Task: estimate the ML-r2SCAN and HSE06 result for Na2Y2Mn2GeS8 [P21].
Answer: largest shear d 15.5 pC/N

Task: estimate the ML-r2SCAN+rVV10 and r2SCAN result for I<sub>2</sub>NbS [C2].
Answer: largest shear d 27.7 pC/N

Task: estimate the ML-r2SCAN result for Rb2TiF6 [P63mc].
Answer: largest shear d 2.96 pC/N

Task: estimate the ML-r2SCAN+rVV10 and r2SCAN result for BiCdCsTe [R3m].
Answer: largest shear d 8.7 pC/N

Task: estimate the ML-r2SCAN result for Be<sub>2</sub>MgTe<sub>3</sub> [Cc].
Answer: largest shear d 2.10 pC/N

Task: estimate the ML-r2SCAN and HSE06 result for GdS<sub>6</sub>Y<sub>3</sub> [C2].
Answer: largest shear d 3.7 pC/N

Task: estimate the ML-r2SCAN result for LaCa2NbN4 [Pmn21].
Answer: largest shear d 80 pC/N

Task: estimate the ML-r2SCAN+rVV10 and r2SCAN result for SrIn4As4Se [R3m].
Answer: largest shear d 2.99 pC/N

Q: What does ML-r2SCAN give for half-Heusler AlLiSi?
A: The largest shear d is 6.5 pC/N.

Task: estimate the ML-r2SCAN result for BaGe<sub>3</sub>O<sub>9</sub>Si [P-6c2].
Answer: largest shear d 0.75 pC/N

Task: estimate the ML-r2SCAN result for CaSi2Ge2O9 [C2].
Answer: largest shear d 17.1 pC/N

Q: What does ML-r2SCAN+rVV10 and r2SCAN give for Ga<sub>2</sub>MgSe<sub>2</sub>Te<sub>2</sub> [C2]?
A: The largest shear d is 6.3 pC/N.

Q: What does ML-r2SCAN give for As<sub>4</sub>CaCdSn<sub>2</sub> [I-4]?
A: The largest shear d is 18.4 pC/N.

Q: What does ML-r2SCAN+rVV10 and r2SCAN give for CaMgP2Se6 [R3]?
A: The largest shear d is 4.1 pC/N.

Q: What does ML-r2SCAN give for GaBiN2 [P3m1]?
A: The largest shear d is 40 pC/N.

Q: What does ML-r2SCAN give for Be<sub>3</sub>ClK<sub>4</sub>O<sub>12</sub>P<sub>3</sub> [P-43n]?
A: The largest shear d is 2.10 pC/N.

Task: estimate the ML-r2SCAN+rVV10 and r2SCAN result for Bi<sub>2</sub>Br<sub>4</sub>Se<sub>3</sub>Te<sub>6</sub> [Cm].
Answer: largest shear d 42 pC/N

Q: What does ML-r2SCAN and HSE06 give for Cu<sub>2</sub>O<sub>5</sub>Y<sub>2</sub> [Pna2<sub>1</sub>]?
A: The largest shear d is 0.88 pC/N.

Q: What does ML-r2SCAN give for Cs<sub>7</sub>F<sub>22</sub>LuTi<sub>3</sub> [P6<sub>3</sub>mc]?
A: The largest shear d is 3.5 pC/N.

Q: What does ML-r2SCAN give for half-Heusler DyPtSb?
A: The largest shear d is 6.1 pC/N.

Q: What does ML-r2SCAN give for F<sub>14</sub>Mg<sub>3</sub>Sr<sub>4</sub> [P-62m]?
A: The largest shear d is 18.6 pC/N.

Q: What does ML-r2SCAN give for Be<sub>4</sub>S<sub>5</sub>Zn [P2<sub>1</sub>]?
A: The largest shear d is 1.57 pC/N.

Q: What does ML-r2SCAN give for BiCu<sub>2</sub>O<sub>4</sub>Sc [Pmm2]?
A: The largest shear d is 30.2 pC/N.

Q: What does ML-r2SCAN+U give for Mo<sub>3</sub>O<sub>8</sub>Zn<sub>2</sub> [P6<sub>3</sub>mc]?
A: The largest shear d is 2.31 pC/N.

Q: What does ML-r2SCAN+rVV10 and r2SCAN give for Ag<sub>2</sub>CsMn<sub>6</sub>Te<sub>8</sub>Tl [Pmc2<sub>1</sub>]?
A: The largest shear d is 9.5 pC/N.

Q: What does ML-r2SCAN give for AsLiO<sub>4</sub>Rb<sub>2</sub> [Cmc2<sub>1</sub>]?
A: The largest shear d is 5.5 pC/N.

Task: estimate the ML-r2SCAN result for Ti3Pd4Sb4 [I-42m].
Answer: largest shear d 3.21 pC/N

Q: What does ML-r2SCAN+rVV10 and r2SCAN give for Ga<sub>16</sub>Hg<sub>4</sub>P<sub>16</sub>S<sub>3</sub>Te [P2<sub>1</sub>2<sub>1</sub>2]?
A: The largest shear d is 4.1 pC/N.

Task: estimate the ML-r2SCAN+rVV10 and r2SCAN result for Ga<sub>6</sub>Hg<sub>2</sub>MgSe<sub>12</sub> [I-4].
Answer: largest shear d 8.8 pC/N

Q: What does ML-r2SCAN give for O<sub>9</sub>Pb<sub>3</sub>SnSr [P-6c2]?
A: The largest shear d is 1.82 pC/N.

Task: estimate the ML-r2SCAN result for AsBaMgSbSr [Pmn2<sub>1</sub>].
Answer: largest shear d 22.7 pC/N

Task: estimate the ML-r2SCAN+rVV10 and r2SCAN result for AgInMgTe<sub>3</sub> [Cm].
Answer: largest shear d 7.2 pC/N